Approximate values from a learned model for known or invented materials (not first-principles results):

When BaBe3S4 in P63/mmc is calculated with ML-r2SCAN with spin–orbit coupling, the valence-band spin-splitting coefficient α is 0.0000 eV Å.